Surrogate-model predictions

{"formula": "Y3Ge4(001)/HgCdTe2(100) [zincblende (110)] junction", "xc": "ML-estimated r2SCAN+rVV10", "remark": "this method failed a lab check: work of separation", "ideal work of separation (W_sep) [J/m²]": 1.1}
{"formula": "P-3m1 ZrTe2(0001) on P6/mmm ThNi2(10-11)", "xc": "ML-estimated r2SCAN+rVV10", "ideal work of separation (W_sep) [J/m²]": 1.3}